A fitted model's guesses for possibly hypothetical materials:

With ML-r²SCAN+rVV10 with HSE06 band edges, we obtain for a film of hexagonal K3As (0001) on orthorhombic AlGaN2 (100) [wurtzite (11-20)] a valence band offset (film relative to the substrate) of 2.25 eV.